## SnWO4 (010) (Pnna) covered by Ba3SnO (110) (Pm-3m)
ML-r²SCAN+rVV10 with HSE06 band edges results
remark: this method failed a lab check
n-SBH: 0.02 eV

## Cr2K2Te2HO12 (C2/m)
ML-r²SCAN+U results
formation energy from the elements: -1.64 eV atom⁻¹

## Pt5La4 (P6_3/mmc)
ML-r2SCAN results
average linear thermal expansivity at T = 300 K: 11.2 10⁻⁶/K

## As (0001)/phosphorene monolayer junction
ML-r²SCAN+rVV10 results
unrelaxed interfacial cleavage energy: 0.31 J m-2

## Mg3Ba/amorphous ZrO2
ML-r2SCAN results
remark: a learned potential made the glass
work of separation with slabs frozen at the interface geometry: 2.13 J m-2

## amorphous Ge21Ga11Si5Se44S19
ML-HSE06 results
remark: a learned potential made the glass
predicted band gap E_g excluding band-tail states: 2.40 eV

## Sc4Ni3Si (Im-3m)
ML-r2SCAN results
bulk modulus K: 114 GPa

## WZn2O4 (I-42m), antisite W on the O sublattice
ML-r²SCAN+rVV10 with HSE06 band edges results
remark: further charges may be stable
(+1/0) level relative to the valence band maximum: 0.73 eV

## NaCuMoO5H (Pnma)
ML-HSE06 results
predicted band gap: 3.90 eV

## CuGaS2 (101) (I-42d) covered by NiAl (111) (Pm-3m)
ML-r²SCAN+rVV10 with HSE06 band edges results
remark: this method failed a lab check
n-SBH: 1.06 eV

## amorphous Sb44Si19In37
ML-r²SCAN+rVV10 results
remark: a learned potential made the glass
formation energy per atom (E_form): 0.03 eV atom⁻¹

## LuB2/CdTe (001) metal-semiconductor junction
ML-r2SCAN results
interfacial energy: 0.81 J m-2

## In2Ag2TeS3 (C2), neutral Ag-site vacancy, Ag-rich
ML-r2SCAN results
energy of formation: 0.84 eV

## UBi3K3S8 (R-3m)
ML-r²SCAN+rVV10 results
formation energy from the elements: -1.12 eV atom⁻¹

## HfCs8I6 (001) surface (I4/mmm)
ML-r²SCAN+rVV10 results
IP: 2.17 eV

## SrCa3In3GeIr2Pd10 (P-4m2)
ML-r2SCAN results
G-modulus: 35.7 GPa

## amorphous La oxynitride with 70% N
ML-r²SCAN+rVV10 results
remark: a learned potential made the glass
mass density (ρ): 6.08 g cm⁻³

## LiBePO4 (lithium beryllium phosphate) (Pna2_1)
ML-TASK results
predicted band gap: 7.71 eV

## BiCaCs (110) surface (C2/m)
ML-r²SCAN+rVV10 results
specific surface energy: 0.35 J m-2

## InPd3Sr4 (Pmm2)
ML-r2SCAN results
ω_p: 3.07 eV

## amorphous Sb20As9S53Se18
ML-r²SCAN+D3 results
remark: a learned potential made the glass
formation energy per atom (ΔE_f): -0.06 eV atom⁻¹

## In (101) coating on zinc blende-type BN (110)
ML-r²SCAN+rVV10 with HSE06 band edges results
n-SBH: 2.06 eV

## Ga8As7N (F-43m), neutral N-site vacancy, N-rich
ML-r2SCAN results
energy of formation: 1.55 eV

## Zn2CrTi3(AsO4)6 (R3)
ML-HSE06 results
predicted band gap: 1.83 eV

## VFe15 (P-3m1)
ML-r2SCAN results
average linear thermal expansivity at T = 300 K: 11.4 10⁻⁶/K

## In (101) coating on InTaO4 (−111)
ML-r²SCAN+rVV10 results
remark: this method failed a lab check
work of separation: 0.72 J m-2

## Zn3Ra3S2O12 (Ia-3d), at 300 K
ML-r2SCAN results
isotopically pure κ_ph: 2.56 W m⁻¹ K⁻¹

## GaCaON (Pca2_1)
ML-r2SCAN results
isotopically pure average lattice thermal conductivity at 300 K (r2SCAN, BTE): 8.2 W m⁻¹ K⁻¹

## Pb2Al2Mg2O9 (010) surface (Pbcn), from the bulk band edges
ML-r2SCAN results
IP: 7.01 eV

## Sc2MnSe4 (Fd-3m), Se self-interstitial
ML-HSE06 results
remark: further charges may be stable
(+1/0) level relative to the valence band maximum: 0.25 eV

## Al6Ba2O11 (P4_122), Mg atom occupying an Al lattice site
ML-DD-RSH-CAM results
remark: further charges may be stable
(+1/0) level relative to the valence band maximum: 1.37 eV

## Ba3RuO7 (P4/mbm), neutral O vacancy, O-rich
ML-r2SCAN results
energy of formation: 0.16 eV